Output of a DFT surrogate (not calculations).

Calculations on a (11-20) slab of Al4 Ge3 in #166 with ML-DFT-r2SCAN yield a work function of 4.5 eV.